Estimates, from a fitted model

# ML-estimated bulk modulus K [GPa]; ML-estimated enthalpy of formation from the elements [eV per atom]
IrK = 35 0.22
Fe(LiO)2 = 80 -1.86
Ba(VSb3)4 = 74 -0.29
Er2Hf2O7 = 180 -3.85
LaSiNi2B2 = 150 -0.57
PrSnGe = 65 -0.73
Co23Te6 = 120 0.00
LuK3F6 = 36 -3.57
cesium dititanate = 54 -2.91
HfZn3 = 110 -0.29
KF3 = 18 -1.51
CoSiRuW = 270 -0.32
Ba0.19Sr0.81ZrO3 [Imma, #74] = 150 -3.68
FePt0.9Ge0.1 = 210 -0.25
Mo3Sb6.37Te0.63 = 110 -0.13
Nb2.4V0.6Sn0.92 = 170 -0.20